Estimates from a network trained on simulations for real and hypothetical materials

[ML-r2SCAN with HSE06 band edges] Hf5Si3 deposited on silicon(001), with C segregated at the interface (remark: this method failed a lab check): barrier height ΦBn = 0.31 eV
[ML-r2SCAN with HSE06 band edges] PdSi on c-BN(110) (remark: this method failed a lab check): barrier height ΦBn = 2.60 eV
[ML-r2SCAN with HSE06 band edges] diruthenium phosphide deposited on germanium(001) (remark: this method failed a lab check): barrier height ΦBn = 0.55 eV
[ML-r2SCAN with HSE06 band edges] rhodium germanide deposited on N-terminated diamond(001) (remark: this method failed a lab check): barrier height ΦBn = 3.26 eV